At the ML-HSE06 level, the orthorhombic Sr3W2O3N4(113) surface (Fmm2) (from the bulk band edges) shows an ionization energy of 4.7 eV.
At the ML-r2SCAN level, orthorhombic Nb12In3Y (Pmmm) shows an estimated energy gap of 0.0 eV.
According to ML-DD-r2SCANH with spin-orbit coupling, triclinic AgHHgZnBr6 (P-1) has an estimated energy gap of 3.5 eV.
At the ML-r2SCAN level, triclinic Na2Sr2Ca3Ag3F25 (P1) shows a valence-band hole effective mass of 19 mₑ.
At the ML-r2SCAN level, YAs/Ga2AsSb(110) shows an interface energy per unit area of 0.7 J/m^2.
According to ML-RPBE, the tetragonal Ca5Mg4Ga(215) surface (P4/mmm) has a ΔE_N (RPBE) of -1.0 eV.
At the ML-r2SCAN level, a dilute Zr solute in Cr (Im-3m) shows an enthalpy of solution from the pure element of 1.8 eV.
At the ML-r2SCAN+U level, rhombohedral Ca2NiPuO6 (R-3) (for T = 300 K) shows a phonon thermal conductivity of the isotopically pure crystal of 3.1 W m⁻¹ K⁻¹.